Rough figures, taken from calculations and perturbed at random

Crystal & Space group & Case & Method & Remark & Result \\
\hline
gallium(III) nitride (GaN) & - & S$_{\mathrm{N}}$–V$_{\mathrm{N}}$ complex & approximate hybrid DFT (HSE06) & - & binding energy (p-type limit, E$_F$ = E$_v$, positive means attraction) -1.03 eV \\
silicon (Si) & - & Te$_{\mathrm{Si}}$–Cl$_{\mathrm{i}}$ complex & approximate hybrid DFT (HSE06) & - & binding energy (Te$_{\mathrm{Si}}^{0}$ + Cl$_{\mathrm{i}}^{+}$ ⇌ (Te$_{\mathrm{Si}}$–Cl$_{\mathrm{i}}$)$^{+}$, positive means attraction) 1.52 eV \\
bixbyite scandium(III) oxide & - & Pd interstitial migration, doubly positive, unpaired electrons: 2 & approximate DFT (r2SCAN) & If the spin changes on the way, to 0 unpaired electrons, the barrier in r2SCAN could be as low as 1.37 eV; If the spin changes on the way, to 0 unpaired electrons, the barrier in HSE06 could be as low as 1.28 eV & ΔE$_m$ for 3D migration 2.16 eV \\
4H-silicon carbide & P6$_3$mc, hexagonal & O$_{\mathrm{C}}$–Sc$_{\mathrm{Si}}$ complex & approximate hybrid DFT (HSE06) & - & transition level ε(+/0) measured down from the CBM 0.87 eV \\